To the reader: each result here is what a machine-learned model estimates the named functional would give, not a calculation or measurement. Some random noise has been added.

According to ML-estimated DFT-HSE06, the binding energy (positive if they attract) (between neutral defects) for the C–Ga complex (C(Ge)–Ga(Ge)) in diamond-cubic Ge (Fd-3m, No. 227) equals about 0.4 eV.
The ML-estimated DFT-HSE06 functional places the binding energy Eb (> 0 is attractive) for neutral pair from neutral constituents for the (La_{Si} + Na_{Si}) complex in zinc-blende SiGe (an ordered alloy) at 1.88 eV.
For a system consisting of Re on Si's site next to interstitial Cr in zinc-blende SiGe (F-43m, an ordered alloy), the ML-estimated DFT-HSE06 binding energy E_b for neutral pair from neutral constituents (positive means attraction) is 1.94 eV.
Based on ML-estimated DFT-HSE06, the binding energy (positive means attraction) for neutral pair from neutral constituents for B on Si's site next to La on Si's site in diamond cubic Si (Fd-3m) is estimated at 0.8 eV.
Within the ML-estimated DFT-HSE06 approximation, the interstitial-to-cluster binding energy for the Ge2V cluster in diamond cubic Si after capturing a single niobium interstitial (remark: all defects neutral) takes the value about 2.8 eV.
We consider the In–Li complex (In_Ge–Li_Ge) in diamond-cubic germanium (Fd-3m), for which the ML-estimated DFT-HSE06 binding energy Eb (neutral pair from neutral constituents, energy released on pairing) is about 0.80 eV.
This section concerns Fe on Si's site next to interstitial H in diamond cubic Si (Fd-3m), whose binding energy (positive means attraction) for neutral pair from neutral constituents in ML-estimated DFT-HSE06 is about 2.4 eV.
Question: For the Sb-Mn pair (Sb_Si–Mn_Ge) in zincblende SiGe (an ordered alloy), what is the binding energy Eb (isolated defects minus complex) for neutral pair from neutral constituents in ML-estimated DFT-HSE06? Answer: 1.5 eV.
Method: ML-estimated DFT-HSE06; property: binding energy (positive if they attract) (between neutral defects); structure: Si-site Na complexed with a Ge vacancy in zinc-blende Si0.5Ge0.5 (an ordered alloy); value: 2.3 eV.
ML-estimated DFT-HSE06 puts the complex binding energy (isolated defects minus complex) for neutral defects for the Au–Sb complex (Au_i–Sb_Si) in diamond cubic silicon (Fd-3m, cubic) at 0.6 eV.
Going by ML-estimated DFT-HSE06, the complex binding energy (neutral defects, isolated defects minus complex) for the Mn_Ge–Bi_Ge pair in diamond-cubic Ge should be 1.4 eV.
